rhombohedral Rh4B6O15 (No. 146), temperature: 300 by ML-DFT-r2SCAN → mean lattice thermal conductivity with one isotope of each element at 300 K by the Boltzmann equation in r2SCAN 23.5 W/(m K)
orthorhombic Ga2SrBa4O8 (No. 38), at 300 K by ML-DFT-r2SCAN → isotopically pure lattice thermal conductivity 1.51 W/(m K)
SrPtV2O8 (P-3), at 300 K by ML-DFT-r2SCAN → isotopically pure lattice thermal conductivity 1.55 W/(m K)
InPS4 (I222), at 300 K by ML-r²SCAN+rVV10 → isotopically pure lattice thermal conductivity 2.81 W/(m K)
ScSbO4 (Pnc2), at 300 K by ML-DFT-r2SCAN → isotopically pure lattice thermal conductivity 18.4 W/(m K)
monoclinic Be5Si5Sb2As3P5 (No. 9) by ML-r²SCAN+rVV10 → mean lattice thermal conductivity with one isotope of each element at 300 K by the Boltzmann equation in r2SCAN 52 W/(m K)
orthorhombic SnB2O4 (No. 40), at 300 K by ML-DFT-r2SCAN → isotopically pure lattice thermal conductivity 8.4 W/(m K)
tetragonal Pt2La2O5 (No. 84) by ML-DFT-r2SCAN → mean lattice thermal conductivity with one isotope of each element at 300 K by the Boltzmann equation in r2SCAN 9.0 W/(m K)
orthorhombic PbCuAlCa2S5 (No. 31), temperature: 300 by ML-DFT-r2SCAN → mean lattice thermal conductivity with one isotope of each element at 300 K by the Boltzmann equation in r2SCAN 0.98 W/(m K)
Zn2InPTe2 (Imm2), at 300 K by ML-r²SCAN+rVV10 → isotopically pure lattice thermal conductivity 11.7 W/(m K)
monoclinic V2CrLiO7 (No. 5), at 300 K by ML-r²SCAN+U → isotopically pure lattice thermal conductivity 2.84 W/(m K)
monoclinic ZrHfS6 (No. 6), at 300 K by ML-r²SCAN+rVV10 → isotopically pure lattice thermal conductivity 11.2 W/(m K)
rhombohedral Ta2Br3 (No. 148), at 300 K by ML-DFT-r2SCAN → isotopically pure lattice thermal conductivity 2.72 W/(m K)
monoclinic SnAgF5 (No. 15), at 300 K by ML-DFT-r2SCAN → isotopically pure lattice thermal conductivity 0.88 W/(m K)
ZnGeSbP (I212121), temperature: 300 by ML-r²SCAN+rVV10 → mean lattice thermal conductivity with one isotope of each element at 300 K by the Boltzmann equation in r2SCAN 16.8 W/(m K)
Ag2YGe2Rb3P6 (Pcca) by ML-DFT-r2SCAN → mean lattice thermal conductivity with one isotope of each element at 300 K by the Boltzmann equation in r2SCAN 0.91 W/(m K)
monoclinic Tl3ScHO5 (No. 12), temperature: 300 by ML-DFT-r2SCAN → mean lattice thermal conductivity with one isotope of each element at 300 K by the Boltzmann equation in r2SCAN 1.36 W/(m K)
orthorhombic YLaTe8 (No. 55) by ML-DFT-r2SCAN → mean lattice thermal conductivity with one isotope of each element at 300 K by the Boltzmann equation in r2SCAN 0.84 W/(m K)
hexagonal AlMgSm3S7 (No. 173), at 300 K by ML-DFT-r2SCAN → isotopically pure lattice thermal conductivity 2.09 W/(m K)
orthorhombic TiO7I2 (No. 36), at 300 K by ML-r²SCAN+rVV10 → isotopically pure lattice thermal conductivity 2.66 W/(m K)
SrGa2GeN4 (C2/c), at 300 K by ML-DFT-r2SCAN → isotopically pure lattice thermal conductivity 7.5 W/(m K)
monoclinic NiInGeSe3 (No. 9), at 300 K by ML-DFT-r2SCAN → isotopically pure lattice thermal conductivity 1.22 W/(m K)
trigonal CdZnSe2 (No. 156) by ML-DFT-r2SCAN → mean lattice thermal conductivity with one isotope of each element at 300 K by the Boltzmann equation in r2SCAN 6.1 W/(m K)
hexagonal Cd7CaS8 (No. 187) by ML-DFT-r2SCAN → mean lattice thermal conductivity with one isotope of each element at 300 K by the Boltzmann equation in r2SCAN 6.1 W/(m K)
triclinic Sn2BeMgP4 (No. 2), at 300 K by ML-DFT-r2SCAN → isotopically pure lattice thermal conductivity 18.8 W/(m K)
Y2S2Se (P-3m1), temperature: 300 by ML-DFT-r2SCAN → mean lattice thermal conductivity with one isotope of each element at 300 K by the Boltzmann equation in r2SCAN 5.8 W/(m K)
SrSe (Fm-3m), at 300 K by ML-DFT-r2SCAN → isotopically pure lattice thermal conductivity 15.8 W/(m K)
monoclinic MnCuLaSe3 (No. 11) by ML-r²SCAN+rVV10 → mean lattice thermal conductivity with one isotope of each element at 300 K by the Boltzmann equation in r2SCAN 1.43 W/(m K)
monoclinic In2NiSiO6 (No. 15), at 300 K by ML-r²SCAN+U → isotopically pure lattice thermal conductivity 7.2 W/(m K)
rhombohedral Be2BaK2H8 (No. 166), at 300 K by ML-DFT-r2SCAN → isotopically pure lattice thermal conductivity 2.64 W/(m K)
monoclinic SmYAs2O8 (No. 15), at 300 K by ML-DFT-r2SCAN → isotopically pure lattice thermal conductivity 4.2 W/(m K)
C14H8O3 (P21212), at 300 K by ML-r²SCAN+rVV10 → isotopically pure lattice thermal conductivity 1.72 W/(m K)